# Machine-learning estimates (not calculations)

Nb2Te3O14 (P21/c), neutral O vacancy, O-rich / ML-r²SCAN / formation energy E_f 1.93 eV
GaGe3N5 (P21), Vac_{Ge}^{×} defect, Ge-rich regime / ML-r²SCAN / formation energy E_f 6.24 eV